These calculated values have been blurred a little, so none is exact

monoclinic HfO2 in P21/c, Lu at a site normally held by Hf immediately neighbouring substitutional Ba on the Hf site
functional: approximate HSE06
remark: the host may rearrange around Ba_Hf–Lu_Hf(0); the host may rearrange around Ba_Hf(+1); a lower state of Ba_Hf(+1) may be missing
binding energy for Ba_Hf(+1) + Lu_Hf(-1) → Ba_Hf–Lu_Hf(0): 0.59 eV

4H-SiC in P63mc, O on C's site next to a vacancy of Si
functional: approximate HSE06
remark: v_Si can rearrange into a lower defect
charge-conserving binding energy for O_C(+1) + v_Si(-1) → O_C–v_Si(0): 4.31 eV

wurtzite GaN in P63mc, Sc replacing a Ga atom next to the Ga vacancy
functional: approximate HSE06
remark: Sc_Ga–v_Ga can rearrange into a lower defect
binding energy (positive if they attract) (Sc_Ga(0) + v_Ga(-3) → Sc_Ga–v_Ga(-3)): 0.05 eV

β-Ga2O3, F_O-V_O complex
functional: approximate HSE06
E_B (neutral): 0.34 eV